Surrogate-model predictions

Ir(111) grown on GaAs(110) by estimated r²SCAN+rVV10 (remark: this method failed a lab check: work of separation) -> ideal work of separation (W_sep) 2.5 J m⁻²
RbHoO2(0001) grown on LuVO4(100) by estimated r²SCAN+rVV10 -> ideal work of separation (W_sep) 0.4 J m⁻²
TiSi(110) grown on ScB12(110) by estimated r²SCAN+rVV10 -> ideal work of separation (W_sep) 3.7 J m⁻²
I4/mcm Hf2Ge(112) on P63/mmc Nb2GaC(0001) by estimated r²SCAN+rVV10 -> ideal work of separation (W_sep) 4.3 J m⁻²
Th(100) grown on KAlF4(001) by estimated r²SCAN+rVV10 (remark: this method failed a lab check: work of separation) -> ideal work of separation (W_sep) 0.2 J m⁻²
P6/mmm ZrB2(0001) on Pm-3m HoTl(111) by estimated r²SCAN+rVV10 -> ideal work of separation (W_sep) 3.9 J m⁻²
Cu3Au(111) on CoSi(110) (FeSi structure) by estimated r²SCAN+rVV10 (remark: this method has passed no lab check, and failed one on pairs that react) -> separation work 2.7 J m⁻²
Pt2Si3(0001) grown on LaPb3(111) by estimated r²SCAN+rVV10 -> ideal work of separation (W_sep) 1.7 J m⁻²